Estimated by a model fitted to DFT

compound; method; remark; result
tetragonal MoO2 (101) grown on Sn (100); ML-estimated r²SCAN+rVV10; -; work per unit area to separate the interface into two free surfaces 1.1 J/m²
Sb2Te (0001) grown on Ir (100); ML-estimated r²SCAN+rVV10; -; work per unit area to separate the interface into two free surfaces 2.5 J/m²
TaNi3 (001) grown on ZnSiN2 (100); ML-estimated r²SCAN+rVV10; this method failed a lab check: work of separation; work per unit area to separate the interface into two free surfaces 2.8 J/m²
P2/c InNbO4(110) on Fd-3m C(110); ML-estimated r²SCAN+rVV10; -; work per unit area to separate the interface into two free surfaces 1.4 J/m²
Cu (111)–cubic perovskite-structured SrVO3 (110) interface; ML-estimated r²SCAN+rVV10; this method has passed no lab check, and failed one on pairs that react; reversible work per unit area to separate the interface into two free surfaces 1.1 J/m²
K(110) on Al2O3(100) (β-gallia structure); ML-estimated r²SCAN+rVV10; this method failed a lab check: a work of adhesion's change between two substrates; reversible work per unit area to separate the interface into two free surfaces 0.4 J/m²
Sc5Si3 (10-10) grown on TiGa3 (001); ML-estimated r²SCAN+rVV10; -; work per unit area to separate the interface into two free surfaces 2.8 J/m²
V8N (110) grown on Li3TaO4 (001); ML-estimated r²SCAN+rVV10; this method failed a lab check: work of separation; work per unit area to separate the interface into two free surfaces 2.6 J/m²